# ML estimates for real and hypothetical materials

Q: What does ML-r2SCAN, quasi-harmonic to first order give for SmCuGa₂ in Cmcm?
A: The direction-averaged linear expansion coefficient α_L(300 K) computed with the r2SCAN functional is 14.7 10⁻⁶/K.

Q: What does ML-DD-r2SCANH with spin-orbit coupling give for V2S3O14 in Pmmn?
A: The predicted band gap is 4.17 eV.

Task: estimate the ML-r2SCAN result for a SrPdO₃(211) slab in Pm-3m.
Answer: work function φ 5.75 eV

Q: What does ML-r2SCAN+rVV10 with HSE06 band edges give for monolayer arsenene on ZrN(100) (remark: this method failed a lab check)?
A: The Schottky barrier Φ_n is 0.31 eV.

Q: What does ML-r2SCAN give for Fe and As on each other's sites in Hf2FeAs2 in P63/mmc (charge: 0)?
A: The total energy change on exchanging the positions of two nearby atoms is 3.00 eV.

Task: estimate the ML-r2SCAN result for Ce₂Mg₁₇Ru₄ in I-42m.
Answer: room-temperature resistivity 76 μΩ-cm

Q: What does ML-DD-RSH-CAM with spin-orbit coupling give for KNaGdTaO5 in P4/nmm?
A: The predicted band gap is 6.85 eV.

Q: What does ML-r2SCAN+rVV10 give for Ce (001) bonded to ZrO₂ (001) (tetragonal zirconia structure) (remark: this method failed a lab check)?
A: The interfacial work of separation is 2.04 J/m2.

Task: estimate the ML-r2SCAN result for the platinum–tin anti-site defect pair in SnPt₂ in Imma (charge: 0).
Answer: total energy change on exchanging the positions of two nearby atoms 2.13 eV

Task: estimate the ML-r2SCAN+rVV10 result for Al₃Sc (111) bonded to Mo-terminated SrMoO₃ (001) (cubic perovskite structure) (remark: this method failed a lab check).
Answer: interfacial work of separation 2.12 J/m2

Q: What does ML-r2SCAN0 give for AlGaBi₂O₆ in R-3c?
A: The static k value is 47.1.

Q: What does ML-HSE06 give for Rb₂LiYSb₂ in Ibam?
A: The predicted band gap is 1.73 eV.